I-43d Cu15Si4 (110) on an I4/mcm Ta2B (101) substrate
functional: ML-r2SCAN+rVV10
remark: this method failed a lab check
ideal work of separation: 4.39 J/m²

orthorhombic O3 Tm2 (111) surface (Pbcn, #60)
functional: ML-DFT-r2SCAN
remark: 4f levels left out
ionization potential: 5.83 eV

Pt4Cu3Sn (P4/mmm)
functional: ML-DFT-r2SCAN
free-carrier plasma frequency: 5.94 eV

monoclinic Lu1 O4 Ta1 (C2/c, #15), Pt incorporated on the Ta sublattice (Pt_Ta)
functional: ML-r2SCAN with HSE06 band edges
remark: further charges may be stable
acceptor ionization energy (0/-): 1.80 eV

rhombohedral Hf10 Ni2 Pd3 Se5 Te9 (R3, #146)
functional: ML-r2SCAN+rVV10
estimated E_gap: 0.19 eV

Ti0.54Ta0.24Si0.22O2.12 glass
functional: ML-DFT-r2SCAN
remark: a learned potential made the glass
estimated E_g including tail states: 3.07 eV

Hf5GePb7O26 (P42/mnm)
functional: ML-HSE06, on the structure from r2SCANh
ε_∞ (HSE06): 4.78

monoclinic Na1 O8 P2 Sb1 (010) surface (C2/m, #12), from the bulk band edges
functional: ML-DFT-r2SCAN
ionization potential: 8.87 eV

CoMg4Rh (I4/mmm)
functional: ML-DFT-r2SCAN
free-carrier plasma frequency: 3.65 eV

Hf3Ge2 contact to 4H-SiC (0001)
functional: ML-r2SCAN with HSE06 band edges
remark: this method failed a lab check
Schottky barrier to the conduction band: 0.95 eV

Im-3m Nb (110) on a P2_1/c YTe2 (100) substrate
functional: ML-r2SCAN+rVV10
remark: this method failed a lab check
ideal work of separation: 2.01 J/m²

rhombohedral Al15 Cr1 Tb4 (R-3m, #166), V_Al migration, path: the easiest
functional: ML-r2SCAN on a learned potential's paths
activation barrier for hopping: 0.59 eV

ScRh3 (Pm-3m)
functional: ML-DFT-r2SCAN
K_0: 204 GPa

hexagonal Cu2 Fe6 Sb1 Sc3 (P6_3/mmc, #194)
functional: ML-DFT-r2SCAN
free-carrier plasma frequency: 2.13 eV

SmAgPb (P63mc)
functional: ML-DFT-r2SCAN
remark: without LO-TO splitting
top zone-centre optical mode: 142 cm⁻¹

Sr-terminated SrHfO3 (010)–Sr (111) interface
functional: ML-r2SCAN+rVV10
remark: this method failed a lab check
ideal work of separation: 0.86 J/m²